Surrogate-model predictions

- P6222 NbSi2(10-11) on I4/mmm Pt2Si(101): ML-estimated r2SCAN+rVV10 work of separation per unit area 2.97 J m⁻²
- Zr(0001)/HfB2(0001) interface: ML-estimated r2SCAN+rVV10 work of separation per unit area 8.06 J m⁻²
- La2Sn2O7(100)/BaHI(001) interface: ML-estimated r2SCAN+rVV10 work of separation per unit area 0.4 J m⁻²
- LuMg(100)/AgGaSe2(103) interface: ML-estimated r2SCAN+rVV10 (remark: this method failed a lab check: work of separation) work of separation per unit area 3.2 J m⁻²
- PrCd(110)/Fe3Al2Si4(021) interface: ML-estimated r2SCAN+rVV10 work of separation per unit area 2.63 J m⁻²
- ScSi(010)/Pt3Ge2(001) interface: ML-estimated r2SCAN+rVV10 work of separation per unit area 2.52 J m⁻²
- YCo5(11-21)/tetragonal PbTiO3(100) interface: ML-estimated r2SCAN+rVV10 (remark: this method failed a lab check: work of separation) work of separation per unit area 2.15 J m⁻²
- V-terminated SrVO3(001) covered by Nb(110): ML-estimated r2SCAN+rVV10 (remark: this method has passed no lab check, and failed one on pairs that react) interface separation energy 3.48 J m⁻²